1. As2O10Sn5 (P-1): ML-r2SCAN meta-GGA m*_DOS,h 3.40 m₀
2. Cu3O8Pu2Zn (C2/m): ML-r2SCAN meta-GGA m*_DOS,h 5.1 m₀
3. CdCl6MnPb (P-1): ML-r2SCAN+U+rVV10 m*_DOS,h 3.44 m₀
4. Mg3O28P9Rb3Sr (P3): ML-r2SCAN meta-GGA m*_DOS,h 17.0 m₀
5. ordered BaS0.5Se0.5 (Pnma): ML-r2SCAN+rVV10 m*_DOS,h 2.29 m₀
6. NO3PSr2 (R-3): ML-r2SCAN meta-GGA m*_DOS,h 7.5 m₀
7. SrTa2Ti2Ni4O14 (C2/c): ML-r2SCAN meta-GGA m*_DOS,h 6.5 m₀
8. Li3MoO5 (R-3m): ML-r2SCAN meta-GGA m*_DOS,h 10.1 m₀
9. ZnMn3Fe8O16 (P-4m2): ML-r2SCAN+U m*_DOS,h 3.06 m₀
10. Rb2HgF8 (C2/m): ML-r2SCAN meta-GGA m*_DOS,h 13.9 m₀
11. Br6Ca2Hg (C2/m): ML-r2SCAN+rVV10 m*_DOS,h 3.78 m₀
12. Ba6H26Mg7 (Immm): ML-r2SCAN meta-GGA m*_DOS,h 2.60 m₀
13. Ag3Cl4FPb2Te (P-1): ML-r2SCAN+rVV10 m*_DOS,h 2.13 m₀
14. Rb2Se2TeV (C2/m): ML-r2SCAN+rVV10 m*_DOS,h 7.1 m₀
15. C30H24N6 (P-1): ML-r2SCAN+rVV10 m*_DOS,h 6.7 m₀
16. AuCsF6 (R-3): ML-r2SCAN meta-GGA m*_DOS,h 18.2 m₀
17. Sr7Cr2Si4SeO20 (P21): ML-r2SCAN+U m*_DOS,h 12.6 m₀
18. O5SrTi2 (Pbam): ML-r2SCAN meta-GGA m*_DOS,h 7.3 m₀
19. cubic ILi: ML-r2SCAN+rVV10 m*_DOS,h 5.2 m₀
20. AlS2 (P21): ML-r2SCAN+rVV10 m*_DOS,h 3.28 m₀
21. CaCrH5 (Pnma): ML-r2SCAN meta-GGA m*_DOS,h 4.1 m₀
22. C24H32FeTi8O4 (P-1): ML-r2SCAN+rVV10 m*_DOS,h 14.5 m₀
23. Nb5Br3O10F2 (P2/m): ML-r2SCAN+rVV10 m*_DOS,h 4.3 m₀
24. AlBeGaO6Ti (Cm): ML-r2SCAN meta-GGA m*_DOS,h 4.2 m₀
25. Co4CsK5O10 (Pbca): ML-r2SCAN+U m*_DOS,h 13.0 m₀
26. CoGeN2O6 (P-1): ML-r2SCAN+U m*_DOS,h 9.0 m₀
27. Ba2S3 (C2/c): ML-r2SCAN+rVV10 m*_DOS,h 4.1 m₀
28. In2ZrMoO8 (Cmmm): ML-r2SCAN meta-GGA m*_DOS,h 2.46 m₀
29. AlBa2In3S4Se4 (P2_1): ML-r2SCAN+rVV10 m*_DOS,h 2.71 m₀
30. KN7O6Ti2 (P-1): ML-r2SCAN meta-GGA m*_DOS,h 10.2 m₀
31. H19O18Se (C2): ML-r2SCAN+rVV10 m*_DOS,h 16.9 m₀
32. CsTe2Tm (R-3m): ML-r2SCAN+rVV10 m*_DOS,h 0.97 m₀